formula, theory, remark, electron barrier [eV]
1L WSe2–a-Si0.6Ge0.4O2 interface, ML-r2SCAN with hybrid band edges, a learned potential made the glass; this method failed a lab check, 1.24
GaN–a-Ti0.6Al0.4O1.1N0.47 interface, ML-r2SCAN with hybrid band edges, a learned potential made the glass; this method failed a lab check, 0.53
InAs–a-BGaO3 interface, ML-r2SCAN with hybrid band edges, a learned potential made the glass; this method failed a lab check, 2.95
GaN–a-Dy0.9La0.1O0.91N0.39 interface, ML-r2SCAN with hybrid band edges, a learned potential made the glass; this method failed a lab check; 4f levels left out, 0.78
GaAs–a-ScTaO4 interface, ML-r2SCAN with hybrid band edges, a learned potential made the glass; this method failed a lab check, 1.59
InAlAs2–a-Er0.6Be0.4O1.5 interface, ML-r2SCAN with hybrid band edges, a learned potential made the glass; this method failed a lab check; 4f levels left out, 2.12
amorphous BaTiO3 on GaN, ML-r2SCAN with hybrid band edges, a learned potential made the glass; this method failed a lab check, 1.84
1L MoS2–a-Ta2Zr2O9 interface, ML-r2SCAN with hybrid band edges, a learned potential made the glass; this method failed a lab check, 1.42
amorphous Ti0.9La0.1O1.95 on GaN, ML-r2SCAN with hybrid band edges, a learned potential made the glass; this method failed a lab check, 0.70
Si–a-Al0.7La0.3O1.5 interface, ML-r2SCAN with hybrid band edges, a learned potential made the glass; this method failed a lab check, 1.83
amorphous Hf1O1.71N0.19 on InGaP2, ML-r2SCAN with hybrid band edges, a learned potential made the glass; this method failed a lab check, 1.80
amorphous B0.9Hf0.1Se0.94N0.4 on 4H-SiC, ML-r2SCAN with hybrid band edges, a learned potential made the glass; this method failed a lab check, 1.25
amorphous Zr0.6Tb0.4O1.8 on InAs, ML-r2SCAN with hybrid band edges, a learned potential made the glass; this method failed a lab check; 4f levels left out, 3.10
1L MoS2–a-Tb0.6Nd0.4O1.09N0.27 interface, ML-r2SCAN with hybrid band edges, a learned potential made the glass; this method failed a lab check; 4f levels left out, 2.66
amorphous Hf0.9Sr0.1O1.9 on SiGe, ML-r2SCAN with hybrid band edges, a learned potential made the glass; this method failed a lab check, 2.13
1L WSe2–a-Sc0.6Al0.4O1.5 interface, ML-r2SCAN with hybrid band edges, a learned potential made the glass; this method failed a lab check, 1.91
GaN–a-Hf0.9Be0.1O1.9 interface, ML-r2SCAN with hybrid band edges, a learned potential made the glass; this method failed a lab check, 1.93
amorphous Nb0.9Ta0.1Te2.5 on GaN, ML-r2SCAN with hybrid band edges, a learned potential made the glass; this method failed a lab check, 0.88
GaN–a-Tm0.9Ba0.1O1.45 interface, ML-r2SCAN with hybrid band edges, a learned potential made the glass; this method failed a lab check; 4f levels left out, 1.48
amorphous La0.6Ca0.4O1.3 on 4H-SiC, ML-r2SCAN with hybrid band edges, a learned potential made the glass; this method failed a lab check, -0.27
4H-SiC–a-In0.6Ti0.4O1.46N0.16 interface, ML-r2SCAN with hybrid band edges, a learned potential made the glass; this method failed a lab check, -1.29
1L MoTe2–a-Hf0.6Pr0.4O1.31N0.33 interface, ML-r2SCAN with hybrid band edges, a learned potential made the glass; this method failed a lab check; 4f levels left out, 2.40
amorphous GaScO3 on In2AsP, ML-r2SCAN with hybrid band edges, a learned potential made the glass; this method failed a lab check, 2.13
GaN–a-Nb0.9Zr0.1O2.45 interface, ML-r2SCAN with hybrid band edges, a learned potential made the glass; this method failed a lab check, 0.80
SiGe–a-Al0.7Sn0.3O1.65 interface, ML-r2SCAN with hybrid band edges, a learned potential made the glass; this method failed a lab check, 0.31
1L MoSe2–a-P0.8Y0.2O2.3 interface, ML-r2SCAN with hybrid band edges, a learned potential made the glass; this method failed a lab check, 2.70
amorphous Nd2Ti2O7 on InAs, ML-r2SCAN with hybrid band edges, a learned potential made the glass; this method failed a lab check; 4f levels left out, 2.81
4H-SiC–a-Al0.5Hf0.5N1.17 interface, ML-r2SCAN with hybrid band edges, a learned potential made the glass; this method failed a lab check, -0.13
4H-SiC–a-Nb0.7Al0.3O2.2 interface, ML-r2SCAN with hybrid band edges, a learned potential made the glass; this method failed a lab check, -0.09
SiGe–a-Si0.8B0.2O1.9 interface, ML-r2SCAN with hybrid band edges, a learned potential made the glass; this method failed a lab check, 3.79
amorphous B0.9Sc0.1O1.5 on 4H-SiC, ML-r2SCAN with hybrid band edges, a learned potential made the glass; this method failed a lab check, 3.27
Si–a-Sn0.7Nb0.3O2.15 interface, ML-r2SCAN with hybrid band edges, a learned potential made the glass; this method failed a lab check, -0.53